compound; symmetry; case; functional; remark; result
F2O3TeZn2; Pnma; -; ML-HSE06; -; predicted bandgap energy 5.41 eV
CoMoO6Sn; P42nm; -; ML-r2SCAN+U and HSE06; -; static k value 26.2
Al2MoO6; P42/mnm; niobium-for-molybdenum substitution; ML-HSE06; further charges may be stable; acceptor level (0/−) above Ev 0.32 eV
CoGa4Ru3; P4/mmm; -; ML-r2SCAN; -; bulk modulus B0 208 GPa
MnN4VZn3(100) surface; Cmc21; -; an ML model of the study of adsorption in HSE06 (starting from r2SCAN's structures); -; E_ads of CO (HSE06) -0.54 eV
Sn2Te3; R-3c; -; ML-r2SCAN; -; free-carrier plasma frequency 2.84 eV
AlN3Sr3; P21/c; strontium-on-aluminum antisite defect, defect formation energy minimized over growth conditions; ML-r2SCAN with HSE06 band edges; further charges may be stable; E_form (EF at midgap) 2.67 eV
Nb3Si8Tc; I4/mmm; -; ML-r2SCAN; -; predicted bandgap energy 0.00 eV
Ba3O9PtSi2; Iba2; -; ML-r2SCAN; -; formation energy per atom -2.71 eV atom⁻¹
Si (001) with a WB2 overlayer, with interfacial W; -; -; ML-r2SCAN; -; interface energy 1.56 J/m2
Al4HfPd; Cmmm; -; ML-r2SCAN; -; predicted bandgap energy 0.00 eV
CaPd2Pt3Rh2; Pmm2; -; ML-r2SCAN; -; predicted bandgap energy 0.00 eV
amorphous Zr34Mg32In20Ta14 oxide; -; -; ML-r2SCAN with HSE06's shift; "a learned potential made the glass; this method failed a lab check"; predicted Eg (Tauc) 4.70 eV
O8SiSrV2; P-3; T/K = 300; ML-r2SCAN; -; lattice thermal conductivity κ_pure of isotopically pure material 2.31 W m⁻¹ K⁻¹
HRbSe; P21/m; -; ML-r2SCAN+rVV10; -; effective hole mass 1.55 m_e
amorphous Ga–Sn–B (50 at.% Ga, 22 at.% Sn and 28 at.% B); -; -; ML-r2SCAN+rVV10; a learned potential made the glass; Young's modulus (Y) 75 GPa